These calculated values have been blurred a little, so none is exact

| Compound | Space group | System | Functional | Remark | Result |
|---|---|---|---|---|---|
| baddeleyite (ZrO2) | - | substitutional In on the Zr sublattice | approximate HSE06 | the host may rearrange around In_Zr(+1) | +1/0 thermodynamic level below the CBM 4.66 eV |
| alpha-quartz SiO2 | P3221 | N_O-Li_i complex | approximate HSE06 | - | +1/0 thermodynamic level below the CBM 5.36 eV |
| 4H-SiC | - | chlorine at a carbon site | approximate HSE06 | - | CBM-referenced depth of ε(0/-1) -0.17 eV |
| wurtzite GaN | - | Sc_Ga-N_i complex | approximate HSE06 | - | ε(0/-1) measured down from the conduction band edge 0.8 eV |
| wurtzite AlN | P63mc | 1NN complex of one Sc atom in place of a host Al atom with Li at a site normally held by Al | approximate HSE06 | - | depth of the -1/-2 level below the CBM 3.85 eV |
| tetragonal rutile SnO2 | - | substitutional N on the O sublattice next to a vacancy on the O site | approximate HSE06 | N_O–v_O(+6) may not be converged; the host may rearrange around N_O–v_O(+6) | +6/+2 level below the conduction band minimum 2.68 eV |
| bixbyite Sc2O3 | - | interstitial H | approximate HSE06 | - | ε(+1/-1) measured down from the conduction band edge 1.32 eV |
| bixbyite In2O3 | Ia-3 | nearest-neighbour configuration of Ga at a site normally held by In and Ga on the In sublattice | approximate HSE06 | - | transition level below conduction band (+1/0) 1.96 eV |
| sinoite (Si2N2O) | - | empty N lattice site directly beside a single C atom replacing N | approximate HSE06 | C_N–v_N can rearrange into a lower defect; at or just beyond a band edge in HSE06 | CBM-referenced depth of ε(-2/-3) 0.33 eV |
| HfO2 | Pca21 | Si on Hf's site next to Ti on Hf's site | approximate HSE06 | - | transition level below conduction band (-2/-3) 1.22 eV |
| bulk 2H-MoS2 | - | Cl on the S sublattice next to substitutional Nb on the Mo site | approximate HSE06 | - | charge transition level (0/-1) below the conduction band minimum 0.31 eV |
| hafnon (HfSiO4) | - | H_i-H_i pair | approximate HSE06 | - | CBM-referenced depth of ε(0/-2) 1.95 eV |